* amorphous As21Si25Ga16Te32Se6: an ML model of a learned potential mass density ρ_m 4.5 g/cm^3
* 33.3Ta2O5–58.2SiO2–8.5Sc2O3 glass (mol%): an ML model of a learned potential mass density ρ_m 4.7 g/cm^3
* 69.5SiO2–19.8La2O3–10.8MgO glass (mol%): an ML model of a learned potential mass density ρ_m 3.9 g/cm^3
* Mg0.38Si0.38Sc0.24O0.83N0.447 glass: an ML model of a learned potential mass density ρ_m 3.1 g/cm^3
* Ba23Se77 glass: an ML model of a learned potential mass density ρ_m 4.6 g/cm^3
* 37Y2O3–52.1SiO2–11MgO glass (mol%): an ML model of a learned potential mass density ρ_m 4.1 g/cm^3
* amorphous As77Sc12Al8Ti3 oxide: an ML model of a learned potential mass density ρ_m 3.5 g/cm^3
* Ga9N11Se70Te10 glass: an ML model of a learned potential mass density ρ_m 4.4 g/cm^3
* amorphous Y76Si19Ti5 oxide: an ML model of a learned potential mass density ρ_m 4.6 g/cm^3
* amorphous Al57As43 oxynitride with 35% N: an ML model of a learned potential mass density ρ_m 3.6 g/cm^3
* amorphous Al77S23 oxynitride with 24% N: an ML model of a learned potential mass density ρ_m 3.0 g/cm^3
* Si0.63Ta0.3Sr0.07O1.173N0.604 glass: an ML model of a learned potential mass density ρ_m 4.5 g/cm^3
* Ge29Se51S20 glass: an ML model of a learned potential mass density ρ_m 3.5 g/cm^3
* Ge30S43Se27 glass: an ML model of a learned potential mass density ρ_m 3.0 g/cm^3
* Ge35Se65 glass: an ML model of a learned potential mass density ρ_m 4.1 g/cm^3
* amorphous Se52Al48 oxide: an ML model of a learned potential mass density ρ_m 3.3 g/cm^3